Estimated by a model fitted to DFT

At the ML-estimated HSE06 level, B on Hf's site next to Be on Hf's site in polar orthorhombic HfO2 (remark: shallow levels aren't counted) shows a -4/-5 charge-state transition energy above the VBM of 5.71 eV.
According to ML-predicted HSE06, the N-on-C substitution immediately neighbouring one K atom in an interstitial position in 4H-SiC has a complex binding energy with E_F at the conduction band's bottom of 0.43 eV.